Estimates, from a fitted model

# ML-estimated volume per atom [Å^3]; ML-estimated Debye temperature [K]; ML-estimated thermal conductivity [W/m·K]
CsP7S (P2_12_12_1) = 26.3, 204, 1.8
CuCr9SmS14 = 17.36, 364, 2.0
Na2H4SO6 = 10.53, 386, 1.3
Mo2ZrCa6Sr6S20 = 24.8, 279, 1.2
Ce2Be2GeO7 = 12.00, 518, 3.5
NbLiBa3O6 = 15.68, 331, 1.1
Ni4Te3Cu5O18 (C2) = 10.66, 429, 4.0
Mn3Se7Br7 = 28.8, 146, 1.1
CoPd5 = 14.24, 302, 63
TbGeSb = 23.6, 273, 11
Cs3F6In = 22.2, 184, 0.9
Mo3NiSe6 = 18.84, 259, 2.7
AuAg4Y = 18.61, 211, 27
Ca2Gd3Ni2Pd4Si2 = 19.32, 238, 14
Ca8Gd3Ge12Rh12Au10 = 18.39, 249, 14
H6NiS2C2O6 = 10.52, 353, 1.9
Na2H4Cu(I2O5)2 = 14.00, 236, 1.3
AgFeP = 14.28, 328, 5.0
WEu6SeS8 = 25.0, 238, 1.2
NaBeH4NF4 = 9.64, 394, 1.7
AlGd2KSi6O17 = 13.80, 503, 2.3
TiLi7C9I2 = 16.16, 287, 3.1
PdSe2O7 = 14.34, 241, 5.1
Na3YAl3O12 = 13.02, 506, 2.5